FrAgO2 in P4/mmm, no. 123 was studied in ML-HSE06, where its heat of formation equals -0.47 eV/atom. Within ML-HSE06, Ca4GaIrO9 in R-3 is found to have an ε(0) of 19.2. Within ML-r2SCAN, neutral V_Ni in Hf6Sc4Ni3Se2S14 in P4/nmm, no. 129 (nickel-rich environment) is found to have an energy of formation of 0.00 eV. a RhGaO3(0001) slab in P6322, no. 182 was studied in ML-r2SCAN, where its ionisation energy equals 5.46 eV.